Surrogate-model predictions

{"formula": "Ru(0001) on Cu₃Au(111)", "xc": "ML-r2SCAN+rVV10", "W_sep [J/m²]": 4.11}
{"formula": "P63/mmc Tc(0001) on Pnma MoGe2(001)", "xc": "ML-r2SCAN+rVV10", "W_sep [J/m²]": 4.01}
{"formula": "TlBiS₂(101̄4) on Si(100)", "xc": "ML-r2SCAN+rVV10", "W_sep [J/m²]": 1.34}
{"formula": "CaS(100) on SrTiN₂(001)", "xc": "ML-r2SCAN+rVV10", "W_sep [J/m²]": 1.31}
{"formula": "LaS(100) on AuI(001)", "xc": "ML-r2SCAN+rVV10", "remark": "this method failed a lab check: work of separation", "W_sep [J/m²]": 0.69}
{"formula": "NdSb(100) on DyH₂(111)", "xc": "ML-r2SCAN+rVV10", "W_sep [J/m²]": 1.15}
{"formula": "P-6m2 TaN(11-20) on I-42d AgInTe2(110)", "xc": "ML-r2SCAN+rVV10", "remark": "this method failed a lab check: work of separation", "W_sep [J/m²]": 1.87}
{"formula": "YI₃(0001) on CaZn₂As₂(0001)", "xc": "ML-r2SCAN+rVV10", "W_sep [J/m²]": 0.28}
{"formula": "SnO(001) on LaOF(100)", "xc": "ML-r2SCAN+rVV10", "W_sep [J/m²]": 0.38}
{"formula": "La(001) on Ti-ended Ti2GaC(0001) (211 MAX structure)", "xc": "ML-r2SCAN+rVV10", "remark": "this method has passed no lab check, and failed one on pairs that react", "W_sep [J/m²]": 2.58}
{"formula": "NbO(110)/Mg(0001) interface", "xc": "ML-r2SCAN+rVV10", "remark": "this method has passed no lab check, and failed one on pairs that react", "W_sep [J/m²]": 1.99}
{"formula": "Na(100) on CsPbF₃(100)", "xc": "ML-r2SCAN+rVV10", "remark": "this method failed a lab check: work of separation", "W_sep [J/m²]": 0.46}